Surrogate-model predictions for materials that may not exist:

ML-HSE06 + spin-orbit coupling run on interface of In0.0625Ga0.9375As0.5625Sb0.4375 with In0.25Al0.4375Ga0.3125Sb grown on InP(110) (remark: this method failed a lab check) finished: valence band offset of In0.0625Ga0.9375As0.5625Sb0.4375 with respect to In0.25Al0.4375Ga0.3125Sb = -0.44 eV
ML-r2SCAN meta-GGA run on CaY5In3 (Pnma) finished: bulk modulus B = 50.3 GPa
ML-HSE06 + spin-orbit coupling run on In0.3125Ga0.6875As/Al0.375Ga0.625As0.8125Sb0.1875 on GaP0.25Sb0.75(110) (remark: this method failed a lab check) finished: conduction band offset of Al0.375Ga0.625As0.8125Sb0.1875 with respect to In0.3125Ga0.6875As = 0.52 eV
an ML model of the study of adsorption in HSE06 (starting from r2SCAN+rVV10's structures) run on cesium lanthanum selenide CsLaSe2 (R-3m, #166), (0001) surface plane finished: HSE06 adsorption energy of S = 0.07 eV
ML-r2SCAN meta-GGA run on AgAlPb2O6 (C2/c), at 300 K finished: lattice thermal conductivity κ_pure of isotopically pure material = 1.55 W/mK
ML-r2SCAN+D4 run on Pa2GeO6 (Cc, #9) finished: predicted band gap = 2.14 eV
ML-HSE06 + spin-orbit coupling run on interface of In0.5Al0.5As0.5625P0.4375 with InxAl1−xAs (x = 0.5) grown on InP(001) (remark: this method failed a lab check) finished: conduction band offset of In0.5Al0.5As with respect to In0.5Al0.5As0.5625P0.4375 = -0.19 eV
ML-r2SCAN with HSE06 band edges run on NaPbB5O9 (P2_1/c, #14), Ni at the Na position (remark: further charges may be stable) finished: (+1/0) charge transition level above the VBM = 3.61 eV